| Compound | Space group | Theory | Formation energy per atom [eV atom⁻¹] |
|---|---|---|---|
| rhombohedral LaCrInFeO6 | #166 | ML-DFT (r2SCAN) | -2.4 |
| trigonal NaCr2OS2 | #164 | ML-DFT (r2SCAN) | -1.4 |
| hexagonal BaNd3Te4 | #186 | ML-DFT (r2SCAN) | -1.8 |
| rhombohedral ZrTiFe3As5 | #160 | ML-DFT (r2SCAN) | -0.5 |